Surrogate-model predictions

{"compound": "4H-carborundum", "system": "complex of substitutional In on the Si site and substitutional Mg on the Si site", "method": "ML-predicted DFT-HSE06", "pair binding energy (energy released on pairing) for neutral pair from neutral constituents [eV]": 0.38}
{"compound": "alpha-aluminum(III) oxide", "system": "complex of substitutional Be on the Al site and an Al-site vacancy", "method": "ML-DFT-HSE06", "pair binding energy (energy released on pairing) for Fermi energy at the valence band edge [eV]": -0.15}